Surrogate-model predictions

Q: What does ML-r2SCAN+rVV10 give for tetragonal MnPd(110)/hexagonal Ta2AlC(0001)?
A: The W_sep is 4.34 J m⁻².

Q: What does ML-r2SCAN+rVV10 give for hexagonal titanium aluminum carbide 312 (0001)/cubic YIr2(100)?
A: The W_sep is 4.5 J m⁻².

Task: estimate the ML-r2SCAN+rVV10 result for cubic Co2MnAl(110)/cubic zinc selenide (110) (remark: this method failed a lab check: work of separation).
Answer: W_sep 1.5 J m⁻²

Q: What does ML-r2SCAN+rVV10 give for the interface between zirconium(0001) and lithium oxide (110) (antifluorite type) (remark: this method failed a lab check: a work of adhesion's change between two substrates)?
A: The W_sep is 1.74 J m⁻².

Task: estimate the ML-r2SCAN+rVV10 result for trigonal platinum ditelluride (0001)/orthorhombic silver copper sulfide (001) (remark: this method failed a lab check: work of separation).
Answer: W_sep 0.66 J m⁻²

Task: estimate the ML-r2SCAN+rVV10 result for cubic YNi2(111)/hexagonal lithium phosphide (10-10) (remark: this method failed a lab check: work of separation).
Answer: W_sep 2.12 J m⁻²

Q: What does ML-r2SCAN+rVV10 give for orthorhombic molybdenum digermanide (001)/cubic ThRh3(100)?
A: The W_sep is 4.42 J m⁻².

Q: What does ML-r2SCAN+rVV10 give for Fm-3m Cu(100) on Pm-3m TmAu(100)?
A: The W_sep is 3.07 J m⁻².

Q: What does ML-r2SCAN+rVV10 give for cubic nickel disilicide (110)/orthorhombic molybdenum trioxide (100) (remark: this method failed a lab check: work of separation)?
A: The W_sep is 1.48 J m⁻².

Task: estimate the ML-r2SCAN+rVV10 result for tetragonal molybdenum dioxide (001)/cubic NiMnSb(111).
Answer: W_sep 2.57 J m⁻²

Task: estimate the ML-r2SCAN+rVV10 result for tetragonal niobium phosphide (001)/hexagonal CaIn2P2(0001) (remark: this method failed a lab check: work of separation).
Answer: W_sep 2.67 J m⁻²

Q: What does ML-r2SCAN+rVV10 give for orthorhombic palladium monosilicide (011)/hexagonal tungsten diboride (0001)?
A: The W_sep is 4 J m⁻².

Q: What does ML-r2SCAN+rVV10 give for cubic cesium zirconium chloride (100)/trigonal CaCd2P2(0001)?
A: The W_sep is 0.2 J m⁻².

Task: estimate the ML-r2SCAN+rVV10 result for hexagonal holmium(10-10)/orthorhombic scandium monosilicide (010).
Answer: W_sep 2.14 J m⁻²

Q: What does ML-r2SCAN+rVV10 give for cubic scandium trialuminide (100)/tetragonal zinc tin arsenide (110) (remark: this method failed a lab check: work of separation)?
A: The W_sep is 1.37 J m⁻².

Task: estimate the ML-r2SCAN+rVV10 result for orthorhombic Cu2SnTe3(010)/tetragonal CoPt(100).
Answer: W_sep 2.17 J m⁻²

Q: What does ML-r2SCAN+rVV10 give for tetragonal niobium arsenide (001)/orthorhombic ZnO2H2(101) (remark: this method failed a lab check: work of separation)?
A: The W_sep is 1.62 J m⁻².

Task: estimate the ML-r2SCAN+rVV10 result for R-3m KLaTe2(0001) on R-3 MgPdF6(0001).
Answer: W_sep 1.03 J m⁻²

Q: What does ML-r2SCAN+rVV10 give for Pm-3m NbIr3(100) on P31c Si3N4(10-10) (remark: this method failed a lab check: work of separation)?
A: The W_sep is 3.18 J m⁻².

Q: What does ML-r2SCAN+rVV10 give for Fm-3m PtSn2(110) on Fm-3m YH2(110)?
A: The W_sep is 1.6 J m⁻².

Q: What does ML-r2SCAN+rVV10 give for P21 HfZrO4(001) [ferroelectric hafnia (100)] on I-42d SiO2(001)?
A: The W_sep is 3.07 J m⁻².

Q: What does ML-r2SCAN+rVV10 give for rhombohedral calcium stannate (0001)/cubic cadmium telluride (111)A?
A: The W_sep is 0.67 J m⁻².

Q: What does ML-r2SCAN+rVV10 give for orthorhombic copper diselenide (010)/tetragonal bismuth oxyfluoride (001) (remark: this method failed a lab check: work of separation)?
A: The W_sep is 0.29 J m⁻².

Q: What does ML-r2SCAN+rVV10 give for the interface between rhodium(111) and tantalum pentoxide (100) (B-type pentoxide type) (remark: this method failed a lab check: a work of adhesion's change between two substrates)?
A: The W_sep is 1.25 J m⁻².

Q: What does ML-r2SCAN+rVV10 give for cubic silver(100)/hexagonal carbon(0001)?
A: The W_sep is 0.46 J m⁻².

Q: What does ML-r2SCAN+rVV10 give for cubic TiTc(111)/orthorhombic Pd2B(101)?
A: The W_sep is 4.44 J m⁻².

Q: What does ML-r2SCAN+rVV10 give for P4/mmm TaRu(110) on Cmce BaB2Se6(001) (remark: this method failed a lab check: work of separation)?
A: The W_sep is 2.66 J m⁻².

Q: What does ML-r2SCAN+rVV10 give for trigonal platinum diselenide (0001)/hexagonal Pt2Ge(10-10)?
A: The W_sep is 1.36 J m⁻².

Task: estimate the ML-r2SCAN+rVV10 result for tetragonal titanium aluminide (110)/rhombohedral Zr3O(10-11).
Answer: W_sep 2.87 J m⁻²

Q: What does ML-r2SCAN+rVV10 give for P4/nmm PaAs2(001) on Fm-3m KBr(100) (remark: this method failed a lab check: work of separation)?
A: The W_sep is 0.3 J m⁻².

Q: What does ML-r2SCAN+rVV10 give for cubic SrTl(110)/tetragonal Sr4P2O(001) (remark: this method failed a lab check: work of separation)?
A: The W_sep is 0.7 J m⁻².

Task: estimate the ML-r2SCAN+rVV10 result for orthorhombic BaPd(010)/rhombohedral AgScO2(01-12) (remark: this method failed a lab check: work of separation).
Answer: W_sep 0.83 J m⁻²